# Approximate values from a learned model for possibly hypothetical materials

ML-HSE06 hybrid DFT run on CsNaSnSi5As6 in P2_1/m, No. 11, arsenic vacancy (remark: further charges may be stable) finished: (0/+) level relative to the valence band maximum = 0.64 eV